Surrogate-model predictions

Ta5N6(10-10)/Ti3Ge(110) by ML-estimated r2SCAN+rVV10 → separation work 4.11 J/m2
Sc2S3(001)/ferroelectric orthorhombic HfO2(110) by ML-estimated r2SCAN+rVV10 → separation work 1.84 J/m2